Learned estimates of DFT results for materials that may not exist.

Crystal & Space group & Case & Method & Remark & E$_{form}$ at the VBM (q = 0) [eV] \\
\hline
Ag$_2$GeS$_3$ & Imm2, No. 44 & Ag$_\text{i}$, in the growth that favours it most & ML-r2SCAN with HSE06 band edges & further charges may be stable & 1.02 \\
Mg$_2$Ga$_2$Se$_5$ & P-3m1, No. 164 & Mn$_\text{Mg}$, in the growth that favours it most & ML-r2SCAN+rVV10 with HSE06 band edges & further charges may be stable & -0.05 \\